Estimates, from a fitted model

Columns: ML-estimated zero-frequency dielectric constant; ML-estimated atomic volume [Å³]; ML-estimated thermal conductivity [W/(m K)]; ML-estimated formation enthalpy [eV atom⁻¹]; ML-estimated bandgap [eV]
TbCaO₃ (Pnma), 23.6 13.75 3.34 -3.4 4.8
Ca₃TeMoO₇, 13.0 14.47 1.34 -2.6 3.0
Zn₀.₅₈Mg₀.₄₂O (Fm3̄m), 15.3 9.70 6.3 -2.3 4.8
Bi₂S₅Se, 32.3 24.1 0.98 -0.27 1.0
Li₄H₃₀S₂O₂₃, 5.3 8.92 1.28 -1.3 7.1
Mn7V6H4O24, 11.2 11.63 2.39 -2.1 2.1
Ba₂HoNb₀.₂₅Ta₀.₇₅Ce₀.₀₁₈O₆.₀₄, 35.2 15.07 2.69 -3.5 4.0
Hf₃PbO₈, 20.1 12.10 4.26 -3.1 3.5
InCuI₃Cl₂, 6.6 33.9 0.63 -0.75 2.1
DyInO₃, 12.4 13.99 9.1 -2.9 3.7
Ca₂VInS₀.₁₅O₅.₈₅, 26.9 11.94 2.31 -2.8 2.1
La₁.₅₂In₀.₄₈O₃, 16.5 16.40 3.27 -3.3 4.4
B₃Ba₄HoO₁₀, 11.7 15.11 1.54 -3.2 5.5
NiF1.8Cl0.2, 4.97 11.88 5.1 -2.1 5.3
Ba₂Mg₀.₈₃Zn₀.₁₇WO₆, 19.0 13.36 3.31 -3.0 3.7
KYO2 (R-3m), 11.9 15.93 6.7 -3.1 6.1